Estimates, from a fitted model

For each compound: ML-estimated optical refractive index; ML-estimated band gap [eV]; ML-estimated highest Raman-active frequency [cm⁻¹]; ML-estimated bulk modulus [GPa]
cadmium oxide Cd$_{2}$O is 2.8, 0.84, 344, 71
rhombohedral Cs$_{0.2}$Rb$_{0.8}$ICl$_{2}$ (R$\bar{3}$m, rhombohedral) is 1.8, 2.61, 270, 10
KSi$_{2}$BN$_{6}$ is 1.7, 5.58, 1561, 58
trigonal sodium hexafluoroplatinate(IV) (P$\bar{3}$m1, trigonal) is 1.5, 3.22, 614, 34
ordered Zn$_{0.2}$Mg$_{0.8}$Te is 2.4, 3.01, 279, 40
2H-chromium diselenide is 4.1, 0.64, 288, 40
cesium cobalt iodide Cs$_{2}$CoI$_{4}$ is 1.8, 2.87, 185, 10
triclinic K$_{3}$BAs$_{2}$ (P$\bar{1}$, triclinic) is 2.3, 1.89, 1001, 16